crystal & symmetry & theory & mean electron effective mass [electron masses] \\
\hline
C20H16Cl2V4O8As & #2 & ML-r²SCAN+rVV10 & 15.0 \\
SrLaHfTaO7 & #74 & ML-r²SCAN & 1.00 \\
Sr3Al2O6 & #15 & ML-r²SCAN & 0.45 \\
BaSr2Ti2O7 & I4/mmm & ML-r²SCAN, without spin-orbit coupling, over all directions & 0.70 \\
C13H12BF2O3 & P-1 & ML-r²SCAN+rVV10 & 5.8 \\
CaCdPtO4 & #74 & ML-r²SCAN & 0.72 \\
Na3AlY4O9 & P21/m & ML-r²SCAN & 0.58 \\
Sr2ZnMnO2S2 & #156 & ML-r²SCAN & 0.38 \\